Approximate values from a learned model (not simulated directly):

With ML-r²SCAN, we obtain for intermetallic TaNi5Cu2 [I4/mmm] a stiffness coefficient c66 of 116 GPa. With ML-r²SCAN, we obtain for intermetallic TiPd2Mn3 [P4/mmm] a stiffness coefficient c66 of 73 GPa. With ML-r²SCAN, we obtain for intermetallic Y5ZrIn2 [Amm2] a stiffness coefficient c66 of 38 GPa. With ML-r²SCAN, we obtain for intermetallic Ca2Pd2Zr [Immm] a stiffness coefficient c66 of 37 GPa. With ML-r²SCAN, we obtain for La2Y4CuSi3 [P-4m2] a stiffness coefficient c66 of 43 GPa. Calculations on intermetallic Nb3Rh2Ga [P4/mmm] with ML-r²SCAN yield a stiffness coefficient c66 of 46 GPa. Calculations on Ba2As2TeO9 [P-1] with ML-r²SCAN yield a stiffness coefficient c66 of 21 GPa. Calculations on intermetallic MoFeRh4Pd2 [P4/mmm] with ML-r²SCAN yield a stiffness coefficient c66 of 129 GPa. Calculations on C7H7ReTa2O3 [P-1] with ML-r2SCAN+rVV10 yield a stiffness coefficient c66 of 20 GPa. Calculations on intermetallic VTi4Zn [P4/mmm] with ML-r²SCAN yield a stiffness coefficient c66 of 38 GPa. Calculations on LaTa3Sb6 [P21/m] with ML-r²SCAN yield a stiffness coefficient c66 of 52 GPa. Calculations on magnesium lanthanum zinc selenide (MgLa2ZnSe5) [I4/mcm] with ML-r2SCAN+rVV10 yield a stiffness coefficient c66 of 35 GPa. With ML-r²SCAN, we obtain for sodium mercury fluoride (Na2HgF6) [I4/mmm] a stiffness coefficient c66 of 16 GPa. Calculations on scandium cobalt carbide (ScCo2C2) [Fddd] with ML-r²SCAN yield a stiffness coefficient c66 of 84 GPa. With ML-r²SCAN, we obtain for yttrium iron mercury phosphide (YFeHgP2) [I-4m2] a stiffness coefficient c66 of 46 GPa. Calculations on intermetallic Ca3La2YPt6 [Cm] with ML-r²SCAN yield a stiffness coefficient c66 of 34 GPa. Calculations on holmium cobalt silicide (HoCo2Si2) [I4/mmm] with ML-r²SCAN yield a stiffness coefficient c66 of 134 GPa. Calculations on Ba2OTe [P4/nmm] with ML-r2SCAN+rVV10 yield a stiffness coefficient c66 of 48 GPa. Calculations on intermetallic Ba3Dy57LuRh [Pbcm] with ML-r²SCAN yield a stiffness coefficient c66 of 26 GPa. With ML-r2SCAN+rVV10, we obtain for indium zirconium telluride (In2ZrTe3) [C2/m] a stiffness coefficient c66 of 17 GPa. Calculations on Ce2TiIr4As3 [P-4m2] with ML-r²SCAN yield a stiffness coefficient c66 of 77 GPa. With ML-r²SCAN, we obtain for SrCaYFeSi8Rh8 [Cm] a stiffness coefficient c66 of 84 GPa. With ML-r²SCAN, we obtain for Rh2PtSn4 [C2/m] a stiffness coefficient c66 of 60 GPa. With ML-r²SCAN, we obtain for CsAu3Se2 [Amm2] a stiffness coefficient c66 of 7 GPa.